# Predictions of a model fitted to DFT for materials that may not exist

We ran ML-r²SCAN on orthorhombic intermetallic HfNb5 (Cmmm) and found that its shear modulus G is 29.4 GPa.
When neodymium gallium garnet (Nd3Ga5O12) is calculated with ML-r²SCAN, the electronic part of the relative permittivity at the r²SCAN level is 3.94.
We ran ML-r²SCAN+rVV10 with HSE06 band edges on P incorporated on the Se sublattice (P_{Se}) in hexagonal indium selenide InSe (P6_3/mmc) (in the growth limit that most favours this defect) (remark: further charges may be stable) and found that its defect formation energy at mid-gap is 1.00 eV.
When cubic CsSbSe2 (P-43m) is calculated with ML-r²SCAN+rVV10, the mean κ_lat at 300 K with no phonon–isotope scattering (r2SCAN phonon BTE) is 0.35 W/(m K).